## Mn2NiIn(110) (Fm-3m)
ML-r2SCAN results
work function: 4.35 eV

## Mg3Pd3In (R-3m)
ML-r2SCAN results
estimated band gap: 0.00 eV